- hexagonal ordered MnSn0.5Ge0.5 (space group #191): ML-r²SCAN formation energy 0.0 eV atom⁻¹
- β-(AlxGa1−x)2O3 (x = 0.125)–β-Ga2O3 heterointerface on a (001) β-Al1.25Ga0.75O3 substrate: an ML model of a dielectric-dependent hybrid + spin-orbit coupling (remark: this method failed a lab check) barrier height for holes going from β-Al0.25Ga1.75O3 to β-Ga2O3 0.0 eV
- AuCu3/AlGaN2 (000-1) interface: ML-r²SCAN energy per unit interface area 1.9 J m-2
- KNbxSb1−xO3 (x = 0.75)–BiScO3 heterointerface on a (001) KTaO3 substrate: an ML model of a dielectric-dependent hybrid + spin-orbit coupling (remark: this method failed a lab check) barrier height for electrons going from KNb0.75Sb0.25O3 to BiScO3 1.3 eV